Surrogate-model predictions for real and hypothetical materials

BaZn3In2O7 [P63mc, No. 186] by ML-HSE06 => electronic contribution to the dielectric constant 3.9
LaGaO3/KNb0.5Sb0.5O3 heterojunction, coherently strained to (001)-oriented SrTiO3 by an ML model of a dielectric-dependent hybrid + SOC (remark: this method failed a lab check) => conduction-band offset (second layer minus the first layer) -1.2 eV
In0.125Al0.875N/GaN on Al0.1875Ga0.8125N(10−10) by ML-HSE06 + SOC (remark: this method failed a lab check) => conduction-band offset (second layer minus the first layer) -0.5 eV
NiAl(111)/Ca3PN(110) by ML-r2SCAN+rVV10 with HSE06 band edges (remark: this method failed a lab check) => n-SBH 1.0 eV
interface between Ni(001) and Li2CO3(001) by ML-r2SCAN+rVV10 with HSE06 band edges => n-SBH 3.7 eV
ZrTi4GeO6 [Cm, No. 8], O vacancy diffusion, path: the easiest by ML-r2SCAN on a learned potential's paths => barrier height for migration 1.5 eV
ordered Hf2NbCr3Si1.5Sn0.5 [P4/mmm, No. 123] by ML-r2SCAN, quasi-harmonic to first order => αV/3 at room temperature (r2SCAN) 9 ppm/°C
LiAgZn4Al2O8 [P21/c] by ML-r2SCAN => predicted E_gap 1.5 eV
Ta(110) on LaTe(100) by ML-r2SCAN+rVV10 (remark: this method failed a lab check) => work of separation W_sep 2.0 J/m2
Cu2HgBeO5 [P2, No. 3], native Cu interstitial by ML-r2SCAN+rVV10 with HSE06 band edges (remark: further charges may be stable) => trap level Et − Ev (1+/0) 1.5 eV
Cu3Sn(001) on Mg2Si(111) by ML-r2SCAN+rVV10 (remark: this method failed a lab check) => work of separation W_sep 1.1 J/m2
Sr4MgSiTe2Se [P4/nmm, No. 129] by ML-HSE06 => predicted E_gap 0.5 eV
amorphous Ge57Se25Te18 by ML-r2SCAN+rVV10 (remark: a learned potential made the glass) => per-atom formation energy 0.0 eV atom⁻¹
(10-1)-oriented MgTi5N6 surface [C2/m, No. 12] by ML-r2SCAN => work function φ 2.7 eV
Ca3PbSe3S [Pm-3m, No. 221] by ML-r2SCAN+rVV10 => bulk elastic modulus 55 GPa
amorphous Ga44Te42As14 by ML-r2SCAN (remark: a learned potential made the glass) => DC dielectric constant 16
amorphous Si65Se20Ge15 by ML-r2SCAN+rVV10 (remark: a learned potential made the glass) => volumetric mass density 3.6 g/cc
(001)-oriented CaTl2FeSeF11 surface [P21, No. 4], from the bulk band edges by ML-HSE06 => VBM depth below vacuum 8.3 eV
amorphous TiO2-GeO2 (37 mol% GeO2, balance TiO2) by ML-r2SCAN+rVV10 (remark: a learned potential made the glass) => volumetric mass density 3.9 g/cc
Cu(001) on LaOCl(001) (matlockite structure) by ML-r2SCAN+rVV10 with HSE06 band edges => n-SBH 1.6 eV
LiGa(110)/Cs2PtC2(10-10) by ML-r2SCAN+rVV10 with HSE06 band edges (remark: this method failed a lab check) => n-SBH 1.4 eV
(010)-oriented AgZn3Al surface [Cm, No. 8] by ML-RPBE => Ead of H using RPBE 0.3 eV
SrLaMgNbO6 [Pc, No. 7], Br at the O position by ML-r2SCAN with HSE06 band edges (remark: further charges may be stable) => trap level Et − Ev (1+/0) 4.3 eV
Li2Mo4O13 (lithium tetramolybdate) [P-1, No. 2] by ML-r2SCAN => effective mass of a hole (m*h) 6 m₀
a-ZrO2/largely disordered BeHf interface by ML-r2SCAN (remark: a learned potential made the glass; this method failed a lab check) => effective work function of the metal on the dielectric 3.6 eV
La2YCuTe5 [Cmc21] by ML-r2SCAN+rVV10 => effective mass of electrons 0.5 m₀
LaZn4 in contact with CdTe(110) by ML-r2SCAN => interfacial energy γ -0.3 J/m2
SrCaTl2NiSe2O8 [P-1] by ML-r2SCAN => effective mass of electrons 1.7 m₀
Be8BPO6N4 [P21] by ML-r2SCAN+rVV10 => effective mass of electrons 0.6 m₀
SrYAgTe3 [Cmcm], V on Y's site, in the growth that favours it most by ML-r2SCAN+rVV10 with HSE06 band edges (remark: further charges may be stable) => formation energy with the Fermi level at midgap 0.7 eV
Y4Pa2V3Co [C2/c, No. 15] by ML-r2SCAN => predicted E_gap 0.0 eV
HfReC2 [P4/mmm, No. 123] by ML-PBEsol + SOC => intrinsic resistivity at 300 K 25 μΩ·cm